Surrogate-model predictions

{"formula": "indium monophosphide (InP)", "case": "N diffusing interstitially, triply negative", "xc": "surrogate r²SCAN", "migration barrier [eV]": 1.54}
{"formula": "SiC", "sg": "P63mc", "case": "F migration by the vacancy mechanism, 4H, on Si's site, paired with a vacancy of Si, charge +1", "xc": "estimated HSE06", "migration barrier [eV]": 7.11}
{"formula": "zinc telluride (ZnTe)", "case": "vacancy-assisted diffusion of substitutional Y on Zn sites, singly negative", "xc": "ML-r²SCAN", "migration barrier [eV]": 1.49}
{"formula": "SnO", "sg": "P4/nmm", "case": "Cr migration by the interstitial mechanism, tetragonal, charge +1", "xc": "estimated HSE06", "migration barrier [eV]": 0.73}
{"formula": "TiO2", "sg": "I41/amd", "case": "F migration by the vacancy mechanism, anatase, on O's site, paired with a vacancy of O, charge +3", "xc": "ML-r²SCAN", "migration barrier [eV]": 1.27}
{"formula": "fluorite-type calcium difluoride", "case": "Ta diffusing interstitially, doubly positive", "xc": "ML-predicted r²SCAN", "migration barrier [eV]": 2.23}
{"formula": "bixbyite scandium sesquioxide", "case": "vacancy-assisted diffusion of substitutional F on O sites, triply positive", "xc": "surrogate r²SCAN", "migration barrier [eV]": 1.06}
{"formula": "magnesium monoxide (MgO)", "case": "Mn diffusing interstitially, net charge 0", "xc": "ML-r²SCAN", "migration barrier [eV]": 0.27}